rhombohedral SrNa4Cl3F3 (space group R-3c, no. 167) by ML-hybrid DFT (HSE06) => predicted band gap E_g 6.8 eV
orthorhombic Pb3O2Se (space group Cmcm, no. 63) by ML-G0W0 with spin-orbit coupling => predicted band gap E_g 1.7 eV
triclinic CuK3TeS (space group P1, no. 1) by ML-HSE06+D3 => predicted band gap E_g 2.8 eV
triclinic Bi2Sb2F15 (space group P1, no. 1) by ML-hybrid DFT (HSE06) => predicted band gap E_g 5.1 eV